Surrogate-model predictions

crystal & case & method & result \\
\hline
silicon & single Ni interstitial as a nearest neighbour of C at an interstitial site & ML-HSE06 & energy gain upon C_i(0) + Ni_i(0) → C_i–Ni_i(0) 0.88 eV \\
ZrO2 & interstitial Si atoms carrying total charge -2, tetragonal & ML-predicted r2SCAN & migration enthalpy 1.26 eV \\